Surrogate-model predictions

Within surrogate hybrid DFT (HSE06), the V_Mg–F_i complex in MgO (space group #225) is found to have a binding energy (positive if they attract) (between neutral defects) of 2.83 eV.
Within surrogate hybrid DFT (HSE06), the Ti_Hf–K_i complex in monoclinic HfO2 is found to have a binding energy (positive if they attract) (between neutral defects) of 2.59 eV.
Within surrogate DFT (r2SCAN), interstitial vanadium diffusion in ordered zinc-blende Si0.5Ge0.5 (space group #216) (q=0) is found to have a migration barrier of 1.32 eV.
Within ML-estimated hybrid DFT (HSE06), interstitial Cu next to interstitial O in diamond cubic Si (space group Fd-3m) (remark: shallow levels aren't counted) is found to have a transition level below conduction band (+1/0) of 0.07 eV.
The Mg_C–Cu_i complex in cubic diamond (C) was studied in ML-predicted hybrid DFT (HSE06) (remark: shallow levels aren't counted), where its transition level above valence band (0/-1) equals 2.34 eV.
Within surrogate DFT (r2SCAN), vacancy-mediated Si diffusion on the O sublattice in anatase TiO2 (space group #141) (q=0) is found to have a migration barrier of 2.31 eV.
The B_Ge–P_O complex in rutile GeO2 was studied in ML-hybrid DFT (HSE06), where its binding energy (positive if they attract) (B_Ge(-1) + P_O(+3) → B_Ge–P_O(+2)) equals 3.25 eV.
The La_Al–Sc_Al complex in α-Al2O3 was studied in ML-hybrid DFT (HSE06), where its binding energy (positive if they attract) (between neutral defects) equals 0.22 eV.
Within estimated hybrid DFT (HSE06), the Al_Ga–Sn_Ga complex in zinc-blende GaAs (space group #216) is found to have a binding energy (positive if they attract) (Fermi level at mid-gap) of -0.01 eV.
I migration by the vacancy mechanism in Si3N4 (space group P63/m) (β-phase, on N's site, paired with a vacancy of N, charge +3) was studied in surrogate DFT (r2SCAN), where its migration barrier equals 4.93 eV.
Within ML-predicted hybrid DFT (HSE06), the Mo_La–P_La complex in rhombohedral LaAlO3 (space group #167) (remark: shallow levels aren't counted) is found to have a transition level above valence band (-2/-3) of 4.52 eV.
The In_Zn–Li_i complex in wurtzite ZnO was studied in ML-predicted hybrid DFT (HSE06), where its binding energy (positive if they attract) (Fermi level at mid-gap) equals -0.49 eV.
Within estimated DFT (r2SCAN), vacancy-mediated Na diffusion on the Y sublattice in rhombohedral YOF (space group #166) (q=-5) is found to have a migration barrier of 2.55 eV.
Within ML-estimated hybrid DFT (HSE06), the Li_i–Ni_i complex in 2H-AlN is found to have a binding energy (positive if they attract) (Li_i(+1) + Ni_i(0) → Li_i–Ni_i(+1)) of 0.29 eV.
The Li_Si–Sr_C complex in 4H-SiC was studied in ML-hybrid DFT (HSE06) (remark: shallow levels aren't counted), where its transition level above valence band (+4/+3) equals 0.25 eV.
The Be_Si–Nb_Hf complex in HfSiO4 (space group #141) was studied in ML-estimated hybrid DFT (HSE06), where its binding energy (positive if they attract) (Fermi level at mid-gap) equals 1.19 eV.